Calculated results with some random noise added

* wurtzite AlN, Fe in place of one Al atom: approximate HSE06 energy of the +1/0 transition above the valence band top 0.61 eV
* bulk hexagonal BN, substitutional Si on the B site directly beside B at a site normally held by N: approximate HSE06 stabilization energy of the pair in B_N(0) + Si_B(+1) → B_N–Si_B(+1) 0.62 eV
* diamond cubic Si (Fd-3m), Sb on Si's site next to interstitial Si: approximate HSE06 binding energy at E_F = the valence band's top -1 eV
* α-Al2O3, Ga on Al's site next to interstitial Cu: approximate HSE06 transition level above valence band (+3/+2) 0.67 eV
* beta-Ga2O3 (C2/m), Hf on Ga's site next to S on O's site: approximate HSE06 (remark: Hf_Ga–S_O(+5) may not be converged; the host may rearrange around Hf_Ga–S_O(+5); S_O(+4) may not be converged; the host may rearrange around S_O(+4)) complex binding energy for total charge +5 -1.88 eV
* 4H-SiC (P63mc), nearest-neighbour pair of a vacant Si site and the Si monovacancy: approximate HSE06 (remark: v_Si–v_Si(0) can rearrange into a lower defect; v_Si can rearrange into a lower defect) fixed-charge binding energy (q = 0) 0.78 eV
* α-quartz SiO2, interstitial H atom in the first coordination shell of one Ge atom in place of a host Si atom: approximate HSE06 binding energy for all-neutral constituents 1.58 eV
* polar orthorhombic HfO2, Ta on Hf's site next to interstitial H: approximate HSE06 (remark: some electrons of Ta_Hf–H_i(-6) may be the host's own; Ta_Hf–H_i(-6) may not be converged; some electrons of Ta_Hf(-5) may be the host's own; Ta_Hf(-5) may not be converged) fixed-charge binding energy for Ta_Hf(-5) + H_i(-1) → Ta_Hf–H_i(-6) -0.39 eV
* TiO2, Ta_Ti-V_Ti pair with charge -3, anatase: approximate r2SCAN (remark: The r2SCAN search in 96 sites also met a path whose top is at only about 2.3 eV) rate-limiting migration barrier (along [1 0 0]) 2.65 eV
* Si2N2O (Cmc21), N monovacancy directly beside one O atom in place of a host N atom: approximate HSE06 (remark: v_N can rearrange into a lower defect) defect-pair binding energy for O_N(+1) + v_N(+1) → O_N–v_N(+2) -0.51 eV
* rutile SnO2, 1NN complex of In at a site normally held by Sn with the Sb-on-Sn substitution: approximate HSE06 neutral binding energy 3.17 eV
* hexagonal La2O3 (P-3m1), Ge on La's site next to interstitial O: approximate HSE06 charge transition level (+2/+1) below the conduction band minimum 4.38 eV
* zinc-blende InP (F-43m), complex of S at a P site and a missing In atom: approximate HSE06 (remark: S_P–v_In can rearrange into a lower defect; v_In can rearrange into a lower defect) complex binding energy, S_P(+1) + v_In(-1) → S_P–v_In(0) 0.88 eV
* zinc-blende ZnSe, -1 state of In(Zn) diffusing via V(Zn): approximate r2SCAN migration barrier (in all three dimensions) 1.19 eV
* zircon-type HfSiO4, Ti at a site normally held by Hf as a nearest neighbour of the P-on-Si substitution: approximate HSE06 binding energy (positive if they attract) (P_Si(+1) + Ti_Hf(0) → P_Si–Ti_Hf(+1)) 0.33 eV
* zinc-blende GaP, As on the P site paired with a P vacancy in the +1 charge state: approximate HSE06 diffusion barrier (in all three dimensions) 3.22 eV
* zinc-blende GaAs, nearest-neighbour pair of substitutional Ga on the As site and an empty As lattice site: approximate HSE06 (remark: Ga_As–v_As can rearrange into a lower defect; v_As can rearrange into a lower defect) binding energy (Fermi level at the valence band's top) 0.45 eV
* ZnTe (F-43m), Al substituting for Zn beside an Al atom occupying a Zn site: approximate HSE06 energy lowering upon pairing, Al_Zn(+1) + Al_Zn(+1) → Al_Zn–Al_Zn(+2) -0.31 eV
* rhombohedral LiTaO3, Sb_int, q = +3: approximate r2SCAN kinetic barrier to long-range diffusion (within the (0 0 1) plane) 4.4 eV
* diamond, Al at a C site paired with a C interstitial: approximate HSE06 (remark: the host may rearrange around Al_C–C_i(-3)) thermodynamic charge transition level (-2/-3) from the valence band 4.85 eV
* cuprite Cu2O, 1NN complex of interstitial H with the N_O substitutional defect: approximate HSE06 binding energy (positive if they attract) (N_O(-1) + H_i(+1) → N_O–H_i(0)) 1.64 eV
* YOF, C(i), q = -2, rhombohedral: approximate r2SCAN (remark: At the highest saddle the closed shell isn't the lowest electronic state) migration enthalpy (within the (0 0 1) plane) 2.39 eV
* MoS2, B interstitial in the -1 charge state, bulk 2H: approximate r2SCAN migration enthalpy (within the (0 0 1) plane) 1.05 eV
* In0.5Ga0.5As, with In and Ga in alternate (001) planes (the real alloy is mostly random), As vacancy beside Sn in place of one In atom: approximate HSE06 energy of the +2/0 transition above the valence band top 0.38 eV